These calculated values have been blurred a little, so none is exact.

Going by approximate HSE06 + SOC, the segregation energy from the bulk for sample 1 of the junction between amorphous Ti0.50Si0.50 and the underlying Si with one Sb atom in an interstice of the film (site 2, coordination shell of 3 Ti and 6 Si) should be -0.41 eV.
We consider Se for Si in the film (site 2, with 5 Ti and 2 Si as neighbours) at a contact of amorphous Ti0.50(Si,Ge)0.50 on Si0.5Ge0.5, sample 4, for which the approximate r2SCAN (VASP, relaxed) segregation energy from the bulk is about -1.6 eV.
Modelling phosphorus substituted for silicon at site 3 (next to 1 Ge and 3 Si) in atomic plane 5 of wide sample 3 of an amorphous Ti0.50(Si,Ge)0.50 contact on Si0.5Ge0.5 with approximate r2SCAN (VASP, relaxed), one finds that the segregation energy from the bulk is -0.63 eV.
Turning to substitutional C on Si site 1 (6 Ti and 2 Si neighbors) in the film of the amorphous Ti0.50Si0.50/Si contact (sample 11), the approximate HSE06 + SOC (Ansatz) segregation energy from the bulk amounts to 0.33 eV.
As for Si-site Se at the junction of amorphous Ti0.50Si0.50 with Si (sample no. 13, layer 1, site no. 2, local environment: 2 Ti, 3 Si), the segregation energy from the bulk with approximate r2SCAN (Ansatz, on VASP's structure) comes out at -1.45 eV.
In the approximate r2SCAN (VASP, relaxed) description of the boron dopant replacing silicon at site 1 of atomic plane 5 (coordinated by 4 Si) at the interface between silicon and amorphous Ti0.50Si0.50, sample 5, the segregation energy from the bulk is about -0.42 eV.
The segregation energy from the bulk that approximate HSE06 + SOC assigns to Al for Si in plane 4 (site 4, with 4 Si as neighbours) at a contact of amorphous Ti0.33Si0.67 on Si, sample 2 is about -0.3 eV.
The short answer is that the approximate r2SCAN (VASP, relaxed) segregation energy from the bulk for the indium dopant replacing silicon at site 4 of atomic plane 3 (coordinated by 4 Si) at the interface between silicon and amorphous Ti0.50Si0.50, sample 17 is -1.37 eV.
When Si-site Ga at the junction of amorphous Ti0.50Si0.50 with Si (sample no. 1, layer 2, site no. 4, local environment: 2 Ti, 4 Si) is treated with approximate r2SCAN (VASP, relaxed), the segregation energy from the bulk is -1.4 eV.
If you need the segregation energy from the bulk for a-Ti0.50(Si,Ge)0.50/Si0.5Ge0.5 (wide contact sample 7, dopant: B on Ge, plane 3, site 5, NN: 2 Ge, 2 Si), approximate HSE06 + SOC gives -0.62 eV.
In this work, the segregation energy from the bulk for a-Ti0.50(Si,Ge)0.50/Si0.5Ge0.5 (contact sample 4, dopant: B on Ge, plane 5, site 3, NN: 1 Ge, 3 Si) at the approximate HSE06 + SOC level is -0.23 eV.
Density functional theory with approximate HSE06 (Ansatz, unrelaxed) puts the segregation energy from the bulk for the boron dopant replacing silicon at site 1 of atomic plane 4 (coordinated by 4 Si) at the interface between silicon and amorphous Ti0.50Si0.50, sample 23 at -0.58 eV.
The approximate HSE06 (Ansatz, unrelaxed) result for the segregation energy from the bulk of a-Ti0.50(Si,Ge)0.50/Si0.5Ge0.5 (contact sample 2, dopant: P on Ge, plane 4, site 3, NN: 1 Ge, 3 Si) is about -0.31 eV.
With approximate r2SCAN (VASP, relaxed, spin orbit: False), the segregation energy from the bulk for Si-site In at the junction of amorphous Ti0.50Si0.50 with Si (sample no. 9, layer 2, site no. 2, local environment: 2 Ti, 4 Si) is -1.37 eV.
Method: approximate r2SCAN (VASP, relaxed); property: segregation energy from the bulk; structure: Si-site S at the junction of amorphous Ti0.50Si0.50 with Si (sample no. 11, layer 1, site no. 3, local environment: 6 Ti, 2 Si); value: -2.61 eV.
The approximate r2SCAN (VASP, relaxed) data give the segregation energy from the bulk for substitutional C on Si site 11 (7 Ti and 2 Si neighbors) in the film of the amorphous Ti0.50Si0.50/Si contact (sample 17) as -1.1 eV.
